Surrogate-model predictions

| Compound | Space group | System | Method | Migration barrier [eV] |
|---|---|---|---|---|
| rhombohedral LaAlO3 | R-3c, No. 167 | interstitial iron diffusion, q = +3 | ML-HSE06 | 2.03 |
| bulk 2H-WS2 | P63/mmc, No. 194 | interstitial vanadium diffusion, q = +3 | ML-estimated HSE06 | 1.27 |
| 3C-SiC | F-43m, No. 216 | vacancy-mediated tungsten diffusion on the silicon sublattice, q = -2 | surrogate r²SCAN | 4.03 |
| zinc-blende GaAs | F-43m, No. 216 | vacancy-mediated manganese diffusion on the gallium sublattice, q = -4 | ML-HSE06 | 2 |
| wurtzite GaN | P63mc, No. 186 | vacancy-mediated lithium diffusion on the gallium sublattice, q = -5 | estimated r²SCAN | 1.89 |
| α-quartz SiO2 | P3221, No. 154 | interstitial bromine diffusion, q = +3 | ML-r²SCAN | 0.78 |
| orthorhombic NiSi | Pnma, No. 62 | vacancy-mediated yttrium diffusion on the nickel sublattice | ML-r²SCAN | 2.55 |
| wurtzite BeO | P63mc, No. 186 | interstitial antimony diffusion, q = 0 | ML-estimated HSE06 | 1.34 |
| ordered ferroelectric Hf0.5Zr0.5O2 | Pc, No. 7 | interstitial arsenic diffusion, q = +3 | ML-predicted r²SCAN | 1.93 |
| zinc-blende ZnTe | F-43m, No. 216 | interstitial aluminum diffusion, q = 0 | ML-predicted HSE06 | 1.02 |
| zircon-type HfSiO4 | I41/amd, No. 141 | interstitial nickel diffusion, q = +1 | ML-estimated r²SCAN | 0.45 |
| CdTe | F-43m | Mo migration by the interstitial mechanism, zinc-blende, charge +2 | ML-estimated r²SCAN | 0.91 |